Estimated by a model fitted to DFT

[surrogate r2SCAN+rVV10] Pt(100) [Fm-3m]/ZrTe2(0001) [P-3m1] junction: work of separation (WoS) = 1.58 J m-2
[surrogate r2SCAN+rVV10] Pd3S(001) [Cmcm]/SrO(100) [Fm-3m] junction (remark: this method failed a lab check: work of separation): work of separation (WoS) = 1.4 J m-2
[surrogate r2SCAN+rVV10] Mg2Ge(110) [Fm-3m]/CuInTe2(110) [I-42d] junction: work of separation (WoS) = 1.39 J m-2
[surrogate r2SCAN+rVV10] CuPd(110) on ZnF2(100) (rutile structure) (remark: this method has passed no lab check, and failed one on pairs that react): interfacial cleavage energy = 0.53 J m-2
[surrogate r2SCAN+rVV10] SrTl(110) [Pm-3m]/Mg3Sb2(0001) [P-3m1] junction (remark: this method failed a lab check: work of separation): work of separation (WoS) = 1.12 J m-2
[surrogate r2SCAN+rVV10] Pm-3m Sc3InN(111) on P-3m1 PtSe2(0001): work of separation (WoS) = 2.13 J m-2
[surrogate r2SCAN+rVV10] WB2(0001) [P6_3/mmc]/BiAlO3(11-20) [R3c] junction (remark: this method failed a lab check: work of separation): work of separation (WoS) = 3.67 J m-2
[surrogate r2SCAN+rVV10] R-3m RbHoS2(0001) on I-42d ZnSnP2(110): work of separation (WoS) = 0.23 J m-2
[surrogate r2SCAN+rVV10] Nb3Pt(110) [Pm-3n]/Zn(10-10) [P6_3/mmc] junction: work of separation (WoS) = 3.55 J m-2
[surrogate r2SCAN+rVV10] Ga2Se3(010) [Cc]/BP(110) [F-43m] junction: work of separation (WoS) = 0.89 J m-2
[surrogate r2SCAN+rVV10] HfB2(11-20) [P6/mmm]/ZrNi3(0001) [P6_3/mmc] junction: work of separation (WoS) = 4.46 J m-2
[surrogate r2SCAN+rVV10] Pd2B(101) [Pnnm]/PbTe(110) [Fm-3m] junction (remark: this method failed a lab check: work of separation): work of separation (WoS) = 1.24 J m-2
[surrogate r2SCAN+rVV10] Pm-3m ZrRh3(111) on R-3m Sb(0001): work of separation (WoS) = 2.38 J m-2
[surrogate r2SCAN+rVV10] I4/mcm Ta2B(211) on P63/mmc V2AlC(10-10): work of separation (WoS) = 3.07 J m-2
[surrogate r2SCAN+rVV10] VNi3(101) [I4/mmm]/Pt2Ge3(100) [Pnma] junction: work of separation (WoS) = 4.26 J m-2
[surrogate r2SCAN+rVV10] rutile-structured TiO2(100)/Ga(010) interface (remark: this method failed a lab check: a work of adhesion's change between two substrates): interfacial cleavage energy = 0.53 J m-2
[surrogate r2SCAN+rVV10] LiPb(10-11) [R-3m]/RuAl(100) [Pm-3m] junction: work of separation (WoS) = 3.56 J m-2
[surrogate r2SCAN+rVV10] TiRu(100) [Pm-3m]/Ta2C(01-11) [P-3m1] junction: work of separation (WoS) = 4.36 J m-2
[surrogate r2SCAN+rVV10] CoO(100) [Fm-3m]/Te(10-10) [P3_121] junction: work of separation (WoS) = 0.58 J m-2
[surrogate r2SCAN+rVV10] Pm-3m Ti3AlC(100) on P63cm GdInO3(10-10) (remark: this method failed a lab check: work of separation): work of separation (WoS) = 2.67 J m-2
[surrogate r2SCAN+rVV10] BaMoO3(100) [Pm-3m]/K2SiF6(111) [Fm-3m] junction (remark: this method failed a lab check: work of separation): work of separation (WoS) = 0.59 J m-2
[surrogate r2SCAN+rVV10] MoSi2(110)/Ni(111) interface (remark: this method has passed no lab check, and failed one on pairs that react): interfacial cleavage energy = 4.37 J m-2
[surrogate r2SCAN+rVV10] SrNbO3(100) [Pnma]/Nb2Se3(10-1) [P2_1/m] junction: work of separation (WoS) = 1.33 J m-2
[surrogate r2SCAN+rVV10] ZrIr3(100) [Pm-3m]/Li2CeP2(10-11) [P-3m1] junction (remark: this method failed a lab check: work of separation): work of separation (WoS) = 3.55 J m-2